All values below are estimates from a machine-learned model of what the named method would give, not calculations or measurements. Some random noise has been added.

ML-predicted HSE06 puts the association energy (energy released on pairing, with all species neutral) for silicon with Cr substituting for Si sitting right next to one O atom in an interstitial position at 0.7 eV.
With ML-predicted HSE06, the neutral-pair binding energy (positive when the pair is more stable than its separate neutral parts) for substitutional In on the Si site in the first coordination shell of a single Sn atom replacing Si in SiGe (F-43m) is about 0.0 eV.
When a complex of substitutional Sn on the Si site and the S interstitial at nearest-neighbour separation in SiGe, ordered as zinc blende (the real alloy is random) is treated with ML-predicted HSE06, the binding energy (neutral pair relative to its separate neutral parts, positive if bound) is 0.36 eV.
Applied to the Ni_Si substitutional defect in the first coordination shell of the W_i defect in silicon (remark: all defects neutral), ML-predicted HSE06 gives the pair binding energy as 2.1 eV.
For an extra F atom between lattice sites directly beside one Br atom in place of a host Si atom in SiGe, ordered as zinc blende (the real alloy is random) (remark: all defects neutral), the ML-predicted HSE06 pairwise binding energy is about 2.2 eV.
What does ML-predicted HSE06 give for the neutral binding energy (referenced to the two isolated neutral defects, positive if pairing is favoured) of the first-neighbour pair formed by an interstitial C atom and Be on the Si sublattice in Si (Fd-3m)? 2.38 eV.
At the ML-predicted HSE06 level, the vacancy-dopant cluster binding energy (amount by which the neutral cluster lies below all its isolated neutral parts) for a vacancy whose nearest neighbours include one Ge and one Be in Si is about 2.2 eV.
Method: ML-predicted HSE06; property: overall cluster binding energy (all species neutral, positive when more stable than the fully separated parts); structure: the vacancy-centred Te2ZnV cluster in Si (Fd-3m); value: 7.7 eV.
For a system consisting of one Au atom in an interstitial position directly beside substitutional Y on the Ge site in germanium, the ML-predicted HSE06 neutral complex binding energy is about 2.7 eV.
